Estimates, from a fitted model

Na₄Ga₄P₁₉ has an ML-estimated energy gap of 1.86 electron-volts at room temperature.